These calculated values have been blurred a little, so none is exact.

The entry for interstitial O (O$_{i}$) diffusion in hcp cobalt (P6$_{3}$/mmc) records the approximate r²SCAN activation barrier for 3D migration (upper bound) as about 0.82 eV.
Approximate r²SCAN | interstitial Au (Au$_{i}$) diffusion in tetragonal tin monoxide (P4/nmm, q=+1) | activation barrier for 3D migration (upper bound) | 3.1 eV
Approximate r²SCAN puts the activation barrier for 3D migration (upper bound) for interstitial Sn (Sn$_{i}$) diffusion in α-quartz silica (P3$_{2}$21, q=+2) (remark: The lowest form's or the saddle's largest moves, in the smaller cell and then in HSE06, add up to over 0.8 Å, so HSE06's value is less sure) at 1.0 eV.
Method: approximate r²SCAN; property: activation barrier for 3D migration (upper bound); structure: interstitial B (B$_{i}$) diffusion in orthorhombic disilicon dinitride oxide (Cmc2$_{1}$, q=+3); value: 2.0 eV.
As for Fe migration by the interstitial mechanism in YOF (R-3m, rhombohedral, charge +1, unpaired electrons: 3), the activation barrier for 3D migration (upper bound) with approximate r²SCAN comes out at 3.24 eV.
Method: approximate r²SCAN; property: activation barrier for 3D migration (upper bound); structure: interstitial Cr (Cr$_{i}$) diffusion in α-quartz silica (P3$_{2}$21, q=0, unpaired electrons: 4); value: 1.2 eV.
